{"compound": "CdBeRb2Sb2", "space_group": "P-6m2, No. 187", "method": "ML-HSE06", "estimated band gap with spin-orbit coupling [eV]": 0.98}
{"compound": "AuCu9Ba2", "space_group": "Cmmm, No. 65", "method": "ML-r²SCAN", "bulk over shear modulus": 2.85}
{"compound": "Al6GaHf2", "space_group": "C2/m, No. 12", "method": "ML-r²SCAN", "interband ε2 (0.75 eV)": 50.9}
{"compound": "BiPdP2S6", "space_group": "P-1, No. 2", "method": "ML-r²SCAN+rVV10", "hole density of states mass [m_e]": 3.53}
{"compound": "Co2Al2Si", "space_group": "C2/c, No. 15", "method": "ML-r²SCAN", "interband ε2 (0.5 eV)": 46}
{"compound": "CeSrN2", "space_group": "P63/mmc, No. 194", "system": "temperature: 300 K", "method": "ML-r²SCAN", "frequency below which heat is carried (50%) [cm-1]": 74.2}
{"compound": "P63mc ZnO(0001)B on F-43m BAs(110)", "method": "ML-r²SCAN+rVV10 with HSE06 band edges", "conduction offset (film less substrate) [eV]": -1.46}
{"compound": "Co12TmC6", "space_group": "R-3m, No. 166", "method": "ML-r²SCAN", "remark": "4f moments left out", "spin polarisation of current [%]": 36}
{"compound": "Sr3HfTh2P6", "space_group": "C2/m", "method": "ML-r²SCAN+rVV10 shifted to the HSE06 gap", "refractive index at long wavelengths": 3.49}
{"compound": "BeBaSe2", "space_group": "R3m, No. 160", "method": "ML-r²SCAN shifted to the HSE06 gap", "refractive index at 589 nm (across c)": 2.44}
{"compound": "Ga4BaO7", "space_group": "Pnma, No. 62", "method": "ML-r²SCAN", "gap slope with pressure [meV/GPa]": 28}
{"compound": "Sn7Ti6O26", "space_group": "P-421m, No. 113", "method": "ML-r²SCAN", "cohesive energy [eV/atom]": 5.72}